Predictions of a model fitted to DFT for possibly hypothetical materials (not first-principles results).

compound & symmetry & system & functional & remark & result \\
\hline
Bi(0001) on Y2SiO5(−111) (X2 oxyorthosilicate structure) & - & - & ML-r2SCAN+rVV10 & this method failed a lab check & work of separation (WoS) 0.42 J/m² \\
AgCd₂InSe₄ & I-4, No. 82 & - & ML-r2SCAN+rVV10 & - & heat of formation -0.61 eV per atom \\
NiCu₂GeP₄ & P1, No. 1 & - & ML-r2SCAN+rVV10, quasi-harmonic to first order & - & mean linear thermal expansion coefficient at room temperature from r2SCAN 9.1 ppm/°C \\
AlSb₀.₄₃₇₅As₀.₅₆₂₅/MgTe₀.₃₇₅S₀.₆₂₅ heterojunction grown on GaSb(001) & - & - & ML-HSE06 + SOC & this method failed a lab check & conduction band discontinuity ΔE_c (positive if higher in MgS₀.₆₂₅Te₀.₃₇₅) 0.26 eV \\
CaMoO3 & R-3 & (0001) surface & ML-DFT (r2SCAN) & - & ionization potential (IP) 2.23 eV \\
Zn₀.₆Ti₀.₄O₁.₄/1L MoTe₂ interface & - & - & ML-r2SCAN with hybrid band edges & a learned potential made the glass; this method failed a lab check & conduction band discontinuity ΔE_c (positive if higher in Zn₀.₆Ti₀.₄O₁.₄) 1.03 eV \\
(001)-oriented Li₂AcBiSe₄ surface & P2/m, No. 10 & - & ML-r2SCAN+rVV10 & - & surface energy 0.43 J/m² \\
BaP2S6 & C2/c & at 300 K & ML-r2SCAN+rVV10 & - & k_L (no isotope scattering) 1.31 W m-1 K-1 \\
Ta(100)/1L WS₂ junction & - & - & ML-r2SCAN+rVV10 with HSE06 band edges & this method failed a lab check & E_c − E_F at the interface 0.71 eV \\
InSe(0001) (P6₃/mmc) covered by monoclinic ZnWO₄(110) & - & - & ML-r2SCAN+rVV10 with HSE06 band edges & - & valence band discontinuity ΔE_v (positive if higher in ZnWO₄) -3.14 eV \\
Mg5TeS4 & I4/mmm & - & ML-DFT (r2SCAN) & - & bulk modulus 71 GPa \\
orthorhombic Ca₂Si(100) covered by cubic KBr(100) & - & - & ML-r2SCAN+rVV10 with HSE06 band edges & - & valence band discontinuity ΔE_v (positive if higher in KBr) -4.76 eV \\